At the ML-r2SCAN level, Al1 Ni1 Y3 (space group Pnma) shows a dielectric loss factor ε″ at 633 nm wavelength of 17.
At the ML-r2SCAN level, Cu3 Hf8 Rh1 (space group P4/mmm) shows a dielectric loss factor ε″ at 633 nm wavelength of 21.
At the ML-r2SCAN level, Ba1 In4 Sn3 (space group P4/mmm) shows a dielectric loss factor ε″ at 633 nm wavelength of 26.
At the ML-r2SCAN level, La2Mg5Zn5In4 (space group P4/mmm) shows a dielectric loss factor ε″ at 633 nm wavelength of 29.
At the ML-r2SCAN level, S2 Se3 Si1 Y6 (space group C2/m) shows a dielectric loss factor ε″ at 633 nm wavelength of 4.
At the ML-r2SCAN level, Co2 Mn1 Y2 (space group Cmce) shows a dielectric loss factor ε″ at 633 nm wavelength of 23.
According to ML-r2SCAN, Cu4 Ga1 Ge1 (space group Imma) has a dielectric loss factor ε″ at 633 nm wavelength of 20.
At the ML-r2SCAN level, Hf1 Nb2 Ti4 (space group P-1) shows a dielectric loss factor ε″ at 633 nm wavelength of 21.
At the ML-r2SCAN level, Ti4AuO3 (space group P63/mmc) shows a dielectric loss factor ε″ at 633 nm wavelength of 19.
According to ML-r2SCAN+rVV10, Te5 Y1 (space group Cmcm) has a dielectric loss factor ε″ at 633 nm wavelength of 7.
At the ML-r2SCAN level, Pd5 Pt1 Te8 (space group F-43m) shows a dielectric loss factor ε″ at 633 nm wavelength of 16.
According to ML-r2SCAN, Bi2 Cd1 La1 Ni4 (space group R-3m) has a dielectric loss factor ε″ at 633 nm wavelength of 15.
At the ML-r2SCAN level, B5 N1 Ni12 (space group Immm) shows a dielectric loss factor ε″ at 633 nm wavelength of 21.
At the ML-r2SCAN level, Nb4 Ni5 Se1 Ta1 Zn1 (space group Cm) shows a dielectric loss factor ε″ at 633 nm wavelength of 26.
According to ML-r2SCAN, Ga5 Ni1 (space group I4/mcm) has a dielectric loss factor ε″ at 633 nm wavelength of 45.
At the ML-r2SCAN level, Au1 Ni4 Y1 (space group F-43m) shows a dielectric loss factor ε″ at 633 nm wavelength of 24.
According to ML-r2SCAN, Al3 B1 Ir4 La6 O6 (space group R3m) has a dielectric loss factor ε″ at 633 nm wavelength of 10.
At the ML-r2SCAN level, Rh2 Sb1 Si2 (space group I4/mmm) shows a dielectric loss factor ε″ at 633 nm wavelength of 18.
At the ML-r2SCAN level, Ni1 Pt1 Sc1 (space group Pnma) shows a dielectric loss factor ε″ at 633 nm wavelength of 24.
At the ML-r2SCAN level, Al1 Sr4 Zn1 (space group P4/mmm) shows a dielectric loss factor ε″ at 633 nm wavelength of 8.
At the ML-r2SCAN level, Ag4 Ga1 Pt2 Sb1 (space group P-6m2) shows a dielectric loss factor ε″ at 633 nm wavelength of 15.
At the ML-r2SCAN level, Co1 Fe6 Si1 Sn1 Ti3 Y2 (space group Cm) shows a dielectric loss factor ε″ at 633 nm wavelength of 23.
According to ML-r2SCAN, Co1 Sc1 W2 (space group P4/mmm) has a dielectric loss factor ε″ at 633 nm wavelength of 27.
At the ML-r2SCAN level, Ca2 Ir3 Ni1 Sb4 (space group P1) shows a dielectric loss factor ε″ at 633 nm wavelength of 11.
According to ML-r2SCAN, Fe1 La1 Rh1 Si2 (space group I-4m2) has a dielectric loss factor ε″ at 633 nm wavelength of 16.
At the ML-r2SCAN level, Ga5 Ge3 Pd1 (space group P-62m) shows a dielectric loss factor ε″ at 633 nm wavelength of 37.
According to ML-r2SCAN, BaAg3Ga2 (space group P6/mmm) has a dielectric loss factor ε″ at 633 nm wavelength of 16.
According to ML-r2SCAN, Ir3RhTe6 (space group R3) has a dielectric loss factor ε″ at 633 nm wavelength of 18.
At the ML-r2SCAN level, Mg3Cu4Al2 (space group C2/m) shows a dielectric loss factor ε″ at 633 nm wavelength of 22.
According to ML-r2SCAN, Al3 Mg1 Re15 Sr2 Ta12 (space group P2/m) has a dielectric loss factor ε″ at 633 nm wavelength of 22.
According to ML-r2SCAN, P1 Rh1 Th2 (space group Cmcm) has a dielectric loss factor ε″ at 633 nm wavelength of 16.
At the ML-r2SCAN+rVV10 level, CoTeSe2 (space group P21/m) shows a dielectric loss factor ε″ at 633 nm wavelength of 17.